Properties predicted by machine learning for real and hypothetical materials (not simulated directly).

| Crystal | Symmetry | Case | Theory | Remark | Result |
|---|---|---|---|---|---|
| Zr$_7$TaO$_{16}$ | P1, #1 | (110) face, from the bulk band edges | ML-r²SCAN | - | ionization potential 2.99 eV |
| Ba$_2$PbO$_4$ (001) (I4/mmm)/RuSe$_2$ (100) (Pa-3) interface | - | - | ML-r²SCAN+rVV10 with HSE06 band edges | - | valence offset (film less substrate) -0.21 eV |
| SrMgSn$_2$O$_6$ | R-3, #148 | - | ML-r²SCAN | - | mean electron mass 0.38 electron masses |
| Sr$_2$ZnAs$_4$Ir$_2$Rh$_5$ | I4/mmm, #139 | (213) face | ML-r²SCAN | - | work function 3.94 eV |
| InMo$_2$N$_3$ | P6$_3$/mmc, #194 | (21-30) face | ML-r²SCAN | - | adsorption energy of H by r2SCAN -0.82 eV |
| Na$_3$Li$_3$SbAsS$_6$ | P4$_2$mc, #105 | - | ML-r²SCAN | - | hole mass 1.71 m_e |
| TiPdGe/InGaP$_2$ (001) | - | - | ML-r²SCAN | - | interface energy 0.44 J/m² |
| ScRu3Ga2 | Cmmm | - | ML-r²SCAN | - | plasma frequency 4.70 eV |
| amorphous SiO$_2$/HfO$_2$ stack with an oxide layer whose cations are 75% cerium and 25% phosphorus | - | - | ML-r²SCAN | a learned potential made the glass; this method failed a lab check; the HfO2 is largely crystalline | threshold shift -0.562 V |
| Zr$_4$W$_3$La$_3$Re$_2$ | C2/m, #12 | - | ML-r²SCAN | - | shear modulus 35.7 GPa |
| film of Pd (110) (Fm-3m) on Sb$_2$TeSe$_2$ (0001) (R3m) | - | - | ML-r²SCAN+rVV10 with HSE06 band edges | this method failed a lab check | electron barrier 0.08 eV |
| Ta$_2$PtC | R-3m, #166 | - | ML-r²SCAN | - | shear modulus 95 GPa |
| La$_2$Pd$_2$Cu$_{15}$ | R-3m, #166 | Cu and Pd on each other's sites, charge: 0 | ML-r²SCAN | - | energy to exchange two nearby atoms -0.05 eV |
| Pd2CdPb | Fm-3m | (211) surface | ML-r²SCAN+rVV10 | - | work function 4.34 eV |
| Rb$_2$Se | Fm-3m, #225 | - | ML-r²SCAN+rVV10 | - | bulk modulus 16.1 GPa |
| amorphous Zn39Sn38In23 oxide | - | - | ML-r²SCAN | a learned potential made the glass | static dielectric constant 15.1 |